# Estimates from a network trained on simulations for real and hypothetical materials

Compound & Space group & Method & Remark & Result \\
\hline
monolayer HfSe2 on Au(111) & - & ML-r2SCAN+rVV10 with HSE06 band edges & this method failed a lab check & barrier height Φ$_{Bn}$ 0.2 eV \\
tetragonal Y$_{8}$Ge$_{5}$Bi & I$\bar{4}$ & ML-r2SCAN meta-GGA & - & ρ(300 K) 153 micro-ohm cm \\
interface between a-Ga$_{0.6}$Si$_{0.4}$O$_{1.03}$N$_{0.44}$ and single-layer tungsten diselenide & - & ML-r2SCAN with hybrid band edges & a learned potential made the glass; this method failed a lab check & conduction band step from WSe$_{2}$ to Ga$_{0.6}$Si$_{0.4}$O$_{1.03}$N$_{0.44}$ 0.2 eV \\
P42/nmc ZrO2(001) on Pnma SrH2(100) & - & ML-r2SCAN+rVV10 with HSE06 band edges & - & valence band step from SrH$_{2}$ to ZrO$_{2}$ -2.1 eV \\